Output of a DFT surrogate for possibly hypothetical materials (not simulated directly)

ML-HSE06+SOC gives the GaAs–In0.125Ga0.875P0.8125Sb0.1875 heterointerface, (001) orientation, at the in-plane lattice constant of GaAs (remark: this method failed a lab check) a conduction band lineup (In0.125Ga0.875P0.8125Sb0.1875 measured from GaAs) of 0.29 eV.

ML-r2SCAN gives amorphous Y60Sr33Si7 oxide (remark: a learned potential made the glass) an energy of formation (E_form) of -3.36 eV atom⁻¹.

ML-r2SCAN gives PrTa26C27 [P-3m1] a G of 218 GPa.

ML-r²SCAN0 predicts that cubic barium tantalum fluoride BaTaF7 [Pa-3] has an electronic contribution to the dielectric constant of 2.29.

ML-r2SCAN gives orthorhombic lanthanum silver gold nitride La6Ag2AuN3 [Cmcm] a ΔE_f of -0.98 eV atom⁻¹.

ML-r²SCAN with HSE06 band edges gives molybdenum incorporated on the vanadium sublattice in orthorhombic rubidium copper vanadium sulfide RbCu2VS4 [Ama2] (remark: further charges may be stable) a charge-state transition level (+1/0) referenced to the VBM of 1.28 eV.

ML-r²SCAN+rVV10 gives triclinic Hf20Mn3H20W2Se2O16 [P-1] (remark: without LO-TO splitting) a highest optical phonon frequency at Γ of 1665 cm^-1.

ML-HSE06 predicts that Cl on O's site in Sr3TeO6 [P21/c] (remark: further charges may be stable) has a charge-state transition level (0/−1) referenced to the VBM of 3.82 eV.